Surrogate-model predictions for materials that may not exist.

Q: What does ML-HSE06 + SOC give for the junction between Ge₀.₈₄₃₇₅In₀.₁₅₆₂₅ and Ge₀.₂₁₈₇₅Si₀.₇₈₁₂₅, (001) orientation, at the in-plane lattice constant of ZnSe (remark: this method failed a lab check)?
A: The VBM of the first layer relative to the second layer is 0.68 eV.

Task: estimate the ML-r²SCAN+rVV10 result for a-Si₀.₅₇Ga₀.₄₃O₁.₇₈₅ (remark: a learned potential made the glass).
Answer: Young's modulus E 66 GPa

Task: estimate the ML-r²SCAN result for the (100) face of magnesium monoxide (space group P4₂/mnm).
Answer: ionisation energy 5.79 eV

Q: What does ML-r²SCAN and r²SCAN+rVV10 give for BaCaZnP2 (space group Cmc21)?
A: The static εr is 17.3.

Task: estimate the ML-r²SCAN result for the (103) face of Al₄PtFe₃ (space group P4/mmm).
Answer: specific surface energy 1.85 J m⁻²

Task: estimate the ML-r²SCAN result for PbCs₆F₈ (space group R-3).
Answer: hole eff. mass 16.8 mₑ

Task: estimate the ML-RPBE result for the (110) face of ZnIr (space group Pm-3m).
Answer: RPBE adsorption energy of O 0.59 eV

Q: What does ML-r²SCAN+rVV10 give for a-Sb₀.₀₉P₀.₀₆Se₀.₈₅ (remark: a learned potential made the glass)?
A: The Young's modulus E is 13.5 GPa.

Q: What does ML-r²SCAN give for amorphous silicon lanthanum aluminum oxynitride (La/(Si+La+Al) = 0.26, Al/(Si+La+Al) = 0.15, N/(N+O) = 0.14) (remark: a learned potential made the glass)?
A: The formation energy E_f is -2.89 eV atom⁻¹.

Q: What does ML-r²SCAN+rVV10 with HSE06 band edges give for R-3m Ba₃As₂O₈ (0001) contacted by Im-3m V (100) (remark: this method failed a lab check)?
A: The n-type Schottky barrier height is 0.72 eV.

Q: What does ML-HSE06 + SOC give for the junction between Ga₀.₆₂₅In₀.₃₇₅As and GaP₀.₀₆₂₅As₀.₉₃₇₅, (001) orientation, at the in-plane lattice constant of In₀.₃₇₅Ga₀.₆₂₅As (remark: this method failed a lab check)?
A: The VBM of the first layer relative to the second layer is -0.08 eV.

Task: estimate the ML-r²SCAN result for Na2MgBr2Cl2 (space group I4/mmm).
Answer: incompressibility 26.2 GPa